## CsNa3P4O12·4H2O (Imm2), Cs on Na's site
ML-HSE06 hybrid DFT results
remark: further charges may be stable
(1+/0) charge transition level above the VBM: 1.47 eV

## La2Rh2Bi (Immm)
ML-r2SCAN meta-GGA results
plasma frequency ωp: 3.38 eV